- CuSi2P3 in Cc, magnesium dopant on a copper site, at the defect's most favorable μ limit: ML-r²SCAN with HSE06 band edges (remark: further charges may be stable) formation energy (E_F = E_g/2) 0.68 eV
- Li4Ta3NbO12 in R3, antisite niobium on the tantalum sublattice, at the defect's most favorable μ limit: ML-r²SCAN with HSE06 band edges (remark: further charges may be stable) formation energy (E_F = E_g/2) 0.42 eV
- CsOH·3H2O in P21/c, barium dopant on a cesium site, at the defect's most favorable μ limit: ML-r²SCAN+rVV10 with HSE06 band edges (remark: further charges may be stable) formation energy (E_F = E_g/2) 0.80 eV
- Bi2GeO5 in Cmc21, antisite germanium on the bismuth sublattice, at the defect's most favorable μ limit: ML-r²SCAN with HSE06 band edges (remark: further charges may be stable) formation energy (E_F = E_g/2) 1.83 eV